ML-DFT-r2SCAN predicts that Sr<sub>2</sub>In<sub>6</sub>Sn in Pca2<sub>1</sub> has a bulk modulus B of 39 GPa.

ML-DFT-r2SCAN predicts that Ti<sub>2</sub>Ta<sub>4</sub>W<sub>3</sub> in P-3m1 has a bulk modulus B of 211 GPa.

ML-DFT-r2SCAN gives CsNd<sub>2</sub>CuS<sub>4</sub> in Cmcm a bulk modulus B of 54 GPa.

ML-DFT-r2SCAN predicts that Cr<sub>2</sub>V<sub>4</sub>S<sub>9</sub> in C2/c has a bulk modulus B of 83 GPa.